These calculated values have been blurred a little, so none is exact

θ-Al2O3, Br on interstitial sites in the +1 charge state; approximate r2SCAN; long-range migration barrier (along [0 1 0]) 0.27 eV
monoclinic HfO2, Nb_Hf-V_O pair; approximate HSE06; complex binding energy with E_F at the conduction band's bottom 0.84 eV
HfZrO4 [Pc], Ga replacing a Hf atom next to a vacant O site, an ordered alloy; approximate HSE06; +1/-1 level relative to the VBM 3.83 eV
wurtzite GaN, Mn_Ga-Zn_Ga pair; approximate HSE06; binding energy of the pair in charge state -2 -0.67 eV
α-quartz SiO2 [P3221], Al on Si's site next to interstitial Li; approximate HSE06; equilibrium binding energy at the valence band's top -0.07 eV
4H-SiC [P63mc], O at an interstitial site in the first coordination shell of an empty Si lattice site; approximate HSE06 (remark: v_Si–O_i(0) can rearrange into a lower defect; v_Si–O_i can rearrange into a lower defect); 0/-1 thermodynamic level (from VBM) 2.11 eV
ZrO2 [P42/nmc], fluorine migration by the vacancy mechanism, tetragonal, on O's site, paired with a vacancy of O, charge +3; approximate HSE06 (remark: The guest and the vacancy have formal charges of one sign, so they may repel, and be kept together only by the definition); long-range migration barrier (within the (0 0 1) plane) 0.77 eV
β-Si3N4, substitutional Al on the Si site paired with Ge on the Si sublattice at nearest-neighbour distance; approximate HSE06; 0/-1 thermodynamic level (from VBM) 0.77 eV